Estimates, from a fitted model

Columns: ML-estimated bulk modulus [GPa]; ML-estimated thermal conductivity [W/m·K]; ML-estimated θ_D [K]; ML-estimated energy of formation [eV/atom]
monoclinic Tb₂O₀.₂Te₀.₈S₂ (P2₁/c, No. 14) is 68, 1.4, 243, -2.30
Cs₀.₈₃Fe₁.₆₆₈₄Cd₀.₀₅₁₆Se₂ is 21.8, 1.1, 167, -0.75
NiH₂SC₀.₀₅O₄.₉₅ is 59, 3.2, 473, -1.38
MgTiCl₆ is 16.0, 1.4, 243, -1.89
Ru₂W₃C is 360, 15, 391, -0.02
La₃N₅S₂Ta₂ is 135, 2.7, 373, -1.80
tetragonal ZnSn₂ (P4₃2₁2, No. 96) is 53, 34, 222, -0.04
SeC4O4 is 11.5, 3.0, 223, -0.56
CaIrO₄ is 115, 4.3, 373, -1.62
GdCoSn (P63/mmc) is 91, 2.4, 275, -0.55
ZrFeSb is 118, 9, 328, -0.59
Sc₀.₇Ti₀.₃C₀.₉₈ is 180, 20, 761, -0.78
KReS₄ is 16.5, 2.0, 170, -0.67
Mo2AlS is 181, 14, 384, -0.47
C₀.₈N₀.₂ is 56, 63, 639, 0.20
TaSiS is 132, 13, 405, -0.88
pyrochlore Tb₂Zr₂O₇ is 169, 1.9, 520, -3.84
HfSb is 103, 13, 254, -0.73
GaN0.06P0.94 is 90, 25, 442, -0.50
ZrSb is 95, 10, 300, -0.90
RbSi₂ is 24.0, 2.3, 261, -0.12
Lu₂O is 108, 12, 281, -2.10
Ca4FePb3IO10 is 77, 1.4, 290, -2.09
Rb2TeC2 is 20.5, 1.8, 159, -0.28